Provenance: each value below was estimated by a machine-learned model emulating the named method, and none was calculated or measured. Some random noise has been added.

In the case of the Be-Zn pair (Be_Hf–Zn_i) in hafnon (hafnium silicate), the binding energy of the complex (positive = bound) for neutral pair from neutral constituents from ML-predicted HSE06 hybrid DFT is 8.46 eV.
Within ML-predicted HSE06 hybrid DFT, the stepwise interstitial binding energy for an interstitial lithium atom added to a vacancy whose nearest neighbours include four Ga in diamond-cubic Ge (#227) (remark: all defects neutral) comes to 1.4 eV.
Using ML-predicted r2SCAN meta-GGA, we find that the relaxed work of separation (impurity left on the energetically preferred surface) for the Bi(0001)/NiGe(011) interface with 8.4 atoms/nm² of phosphorus (remark: not checked against measurements) is 0.0 J m-2.
If ML-predicted r2SCAN meta-GGA is used for an interface between Hf2Au and Ge(110) containing an interstitial boron atom (remark: an idealized interface), the resulting segregation energy (dopant energy at the best interface site minus that inside the semiconductor) is -3.6 eV.
The ML-predicted HSE06 hybrid DFT sequential binding energy (energy with which the preformed neutral cluster holds one further neutral interstitial) for the dopant-decorated vacancy Al4V in silicon with the hafnium interstitial attached is 1.6 eV.
Within the ML-predicted HSE06 hybrid DFT approximation, the pairing energy (neutral defects, isolated defects minus complex) for a Si–Mo defect pair (Si_N–Mo_i) in aluminum nitride takes the value 6.3 eV.
Property: E_bind (positive means attraction) for neutral defects; system: the Nb_Si–Ru_i complex in diamond cubic silicon; ML-predicted HSE06 hybrid DFT value: 1.78 eV.
ML-predicted r2SCAN meta-GGA energy of segregation (dopant at the optimal interface site minus dopant in the semiconductor) for the boron interstitial at the interface of Si(111) with an overlayer of V3Pt (remark: an idealized interface): about -3.5 eV.
[ML-predicted r2SCAN+rVV10] The film-substrate work of separation (including relaxation, with the impurity remaining on the surface where it is more stable) for β-silicon nitride-structured Si3N4(10-10) covered first with 5.7e14 atoms/cm² of manganese and then with Al(111) (remark: this method failed its lab check) is 3.0 J m-2.
The work of separation (relaxed, with the impurity staying on whichever surface gives the lower energy) obtained with ML-predicted r2SCAN+rVV10 for the interface between Ag(111) and VN(001) containing carbon at an areal density of 14.3 nm^-2 (remark: this method has passed no lab check, and failed one on pairs that react) is about 0.7 J m-2.
For sulfur occupying one Si site where Sb meets SiGe(110) (remark: an idealized interface), the segregation energy (final minus initial energy as the dopant leaves the semiconductor interior for the best interface site) expected from ML-predicted r2SCAN meta-GGA is -2.5 eV.
ML-predicted r2SCAN meta-GGA segregation energy (negative when the best interface site is more stable than a site inside the semiconductor) for the Hf5Si3/SiGe(110) interface with selenium on a host lattice site (remark: an idealized interface): about -2.4 eV.
According to ML-predicted r2SCAN meta-GGA, the work of separation after relaxation for IrO2(100) coated with Pt(001), with 4.7e14 carbon atoms per square centimetre at the boundary (remark: not checked against measurements) equals 2.0 J m-2.
The predicted interfacial dopant segregation energy for the Ir2Si (Co2Si type)/Si(111) interface with the Be_Si substitutional defect (remark: an idealized interface), using ML-predicted r2SCAN meta-GGA, is -1.9 eV.
With exchange and correlation described by ML-predicted HSE06 hybrid DFT, the binding energy (positive if they attract) (between neutral defects) for Cl on Ge's site next to Ni on Ge's site in diamond-cubic Ge (Fd-3m) is 1.30 eV.
[ML-predicted r2SCAN meta-GGA] The segregation energy (negative when the best interface site is more stable than a site inside the semiconductor) for Os on Si(100) with substitutional beryllium on the Si site at the interface (remark: an idealized interface) is -2.72 eV.
In the case of the Nb–Zn complex (Nb_i–Zn_i) in zinc blende Si0.5Ge0.5 (alloy with ordered site occupancy), the binding energy (positive if they attract) (between neutral defects) from ML-predicted HSE06 hybrid DFT is 0.97 eV.
Based on ML-predicted HSE06 hybrid DFT, the binding energy for neutral defects (energy released on pairing) for a Bi dopant on a Zn site adjacent to Zr in an interstitial position in zinc telluride is estimated at 1.46 eV.
